Machine-learning estimates, not calculations

ML-r²SCAN+rVV10 run on TbN (100) (Fm3̄m)/Si₃Ge (110) (P4̄m2) [diamond structure (100)] stack finished: work of separation = 1.79 J/m2
ML-r²SCAN+rVV10 run on Ir₄Si₅ (001) (P2₁/m)/Th (111) (Fm3̄m) stack finished: work of separation = 3.75 J/m2